Neither calculated nor measured, every value below is a machine-learned model's estimate of what the named method would find. Some random noise has been added.

At the surrogate hybrid DFT (HSE06) level, the incremental interstitial binding energy for diamond cubic Si (Fd-3m) containing an interstitial silver atom attached to a vacant site bordered by one B in substitutional positions (remark: all defects neutral) is 4.53 eV.
The surrogate hybrid DFT (HSE06) prediction for the capture energy (drop in energy on adding one neutral interstitial to the neutral cluster) of boron at an interstitial site trapped by a vacant site bordered by one Sn in substitutional positions in diamond-cubic germanium (Fd-3m, no. 227) is 5.4 eV.
In this work, the binding energy (positive if they attract) (between neutral defects) for a complex of Na at an interstitial site and Sc at an interstitial site in diamond cubic Si at the surrogate hybrid DFT (HSE06) level is about 0.72 eV.
Evaluating the pair binding energy for neutral pair from neutral constituents (> 0 is attractive) for the H_i-Nb_i associate in diamond cubic Si (Fd-3m) with surrogate hybrid DFT (HSE06) gives about 1.45 eV.
